Surrogate-model predictions for possibly hypothetical materials.

1. YPt₃ on top of AlAs(001): ML-r²SCAN with HSE06 band edges (remark: this method failed a lab check) electron barrier 0.83 eV
2. TiNi3 on AlN(000-1): ML-r²SCAN with HSE06 band edges (remark: this method failed a lab check) electron barrier 2.37 eV